Estimates, from a fitted model

For each compound: ML-estimated average volume per atom [Å³]; ML-estimated bulk modulus [gigapascals]
Nd18Se9S4BrN9 = 23.3, 70
SbCl2O3 = 21.0, 13.9
tetragonal RhAl4Sn4 (P4_2/n, tetragonal) = 20.9, 84
Li3Al4PO10 = 10.60, 103
Ca7Fe6CuF34 = 13.83, 54
CsEuSnS4 = 29.2, 23.8
Sr3AlS4Cl = 24.5, 46.5
BAsH10C2I4O2 = 16.99, 10.2